Properties predicted by machine learning for materials that may not exist (not simulated directly)

* ScCo3GeC in No. 191: ML-HSE06 estimated E_g 0.0 eV
* cubic GaAs(100) covered by half-Heusler YPtSb(110), fit 4: ML-r2SCAN+rVV10 with HSE06 band edges ΔE_v (YPtSb relative to GaAs) 0.7 eV
* Be9AlFe3Re9Si17 in No. 25: ML-r2SCAN estimated E_g 0.1 eV
* Al4PAs3 in No. 215, aluminum hopping between interstitial positions, ion charge: 3, path: the easiest: ML-r2SCAN+rVV10 on a learned potential's paths diffusion barrier 1.2 eV
* tetragonal Hf3Ge(100) on cubic perovskite RbGeI3(100): ML-r2SCAN+rVV10 with HSE06 band edges (remark: this method failed a lab check) E_c − E_F at the interface 0.6 eV
* ZrSi2S6 (102) surface in No. 10, from the bulk band edges: ML-HSE06 ionisation energy 6.9 eV
* HgZnTe2 (mercury zinc telluride) in No. 31: ML-r2SCAN+rVV10 electron effective mass 0.06 m₀
* CaSr2Sn2 intermetallic in No. 139: ML-r2SCAN free-carrier plasma frequency 1.7 eV